Machine-learning estimates, not calculations

[ML-predicted HSE06] SiGe, ordered as zinc blende (the real alloy is random), Au on Si's site next to Se on Ge's site (remark: shallow levels aren't counted): depth of the +1/0 level below the CBM = 0.77 eV
[ML-HSE06] silicon, single Te atom replacing Si with the Co_i defect as its nearest neighbour: binding energy (positive if they attract) (Te_Si(0) + Co_i(0) → Te_Si–Co_i(0)) = 0.45 eV
[ML-estimated HSE06] 4H-SiC, As on Si's site next to Pt on Si's site: binding energy of the -2 complex = 1.15 eV
[ML-predicted HSE06] polar orthorhombic hafnium oxide in Pca21, Nb on the Hf site next to the vanadium interstitial (remark: shallow levels aren't counted): transition level above valence band (-4/-5) = 6.03 eV
[ML-predicted HSE06] zinc-blende ZnTe, Li interstitial next to a Li atom at an interstitial site: binding energy (positive if they attract) (between neutral defects) = -0.28 eV
[ML-estimated HSE06] alpha-Al2O3, complex of a Ga_O substitution and a K_i interstitial (remark: shallow levels aren't counted): ε(+4/+2) − E_V = 2.44 eV
[ML-predicted HSE06] cubic CdTe, Cu_Cd-Na_Cd complex: binding energy (positive if they attract) (Cu_Cd(0) + Na_Cd(-1) → Cu_Cd–Na_Cd(-1)) = 0.11 eV
[ML-predicted HSE06] SnO2, K(i) carrying total charge +1, rutile: kinetic barrier to long-range diffusion = 0.34 eV
[ML-HSE06] wurtzite GaN, interstitial manganese paired with a N_i interstitial: binding energy associated with Mn_i(+2) + N_i(+1) → Mn_i–N_i(+3) = 0.13 eV
[ML-estimated HSE06] diamond, Se substituting C and migrating via a C vacancy [-2]: migration enthalpy = 8.72 eV
[estimated HSE06] monoclinic ZrO2 in P21/c, Mo_Zr substitution paired with Sr in place of one Zr atom: fixed-charge binding energy for Mo_Zr(0) + Sr_Zr(-2) → Mo_Zr–Sr_Zr(-2) = 0.16 eV
[ML-HSE06] Hf0.5Zr0.5O2 in hafnia's polar orthorhombic form, with Hf and Zr in alternate (001) planes, Br_O substitutional defect as a nearest neighbour of B occupying one Hf site: binding energy (positive if they attract) (B_Hf(+1) + Br_O(+3) → B_Hf–Br_O(+4)) = 2.55 eV
[ML-HSE06] monoclinic Ga2O3, Cr atom at an interstitial site beside a S atom occupying an O site: binding energy evaluated at mid-gap = 0.03 eV
[estimated HSE06] WS2, interstitial Pd [0], bulk 2H: diffusion barrier = 0.8 eV
[ML-HSE06] Ge, interstitially diffusing Mo in the +2 charge state, diamond-cubic: diffusion barrier = 1.29 eV
[ML-HSE06] w-AlN, O_N substitutional defect next to substitutional In on the Al site: complex binding energy for total charge +1 = 0.15 eV
[ML-predicted HSE06] hafnon, HfSiO4, Ga on Si's site next to P on Hf's site: fixed-charge binding energy (q = +2) = 0.6 eV
[ML-HSE06] zinc-blende GaP, complex of a boron atom occupying a gallium site and a gallium vacancy: association energy for B_Ga(0) + v_Ga(-1) → B_Ga–v_Ga(-1) = 0.21 eV
[estimated HSE06] InGaZnO4 in P2/m, extra, interstitial Zn atom beside a Be atom occupying a Ga site, an ordered alloy: binding energy at E_F = the conduction band's bottom = 1.9 eV
[ML-predicted HSE06] c-BN, substitutional O on the N site paired with I at a site normally held by N at nearest-neighbour distance (remark: shallow levels aren't counted): +3/+1 thermodynamic level (from VBM) = 3.51 eV
[surrogate HSE06] rutile GeO2 in P42/mnm, Mg-on-Ge substitution immediately neighbouring the Si_Ge substitutional defect (remark: shallow levels aren't counted): +1/0 level, VBM-referenced = 0.21 eV
[ML-HSE06] zincite (ZnO), single Fe atom replacing Zn in the first coordination shell of the S-on-O substitution: fixed-charge binding energy (q = 0) = 0.12 eV
[ML-estimated HSE06] bixbyite Y2O3, complex of In substituting for Y and Si replacing an Y atom: reaction energy gain for In_Y(0) + Si_Y(+1) → In_Y–Si_Y(+1) = 0.37 eV
[surrogate HSE06] zinc-blende ZnSe, Nb at a site normally held by Zn directly beside an extra Co atom between lattice sites (remark: shallow levels aren't counted): transition level above valence band (+1/0) = 1.83 eV
[ML-predicted HSE06] rhombohedral LaAlO3, single Si atom replacing La next to Ge at a site normally held by Al (remark: shallow levels aren't counted): +3/+2 level below the conduction band minimum = 5.31 eV
[ML-estimated HSE06] ZB InP, F_P-K_i pair: energy lowering upon pairing, F_P(+2) + K_i(+1) → F_P–K_i(+3) = -0.38 eV
[ML-estimated r2SCAN] TiO2 in P42/mnm, interstitial F diffusion, rutile, charge -1: activation energy for migration = 0.71 eV
[ML-HSE06] La2O3 in P-3m1, migration of interstitial Ta, hexagonal, charge +1: energy barrier for diffusion (excluding formation) = 1.42 eV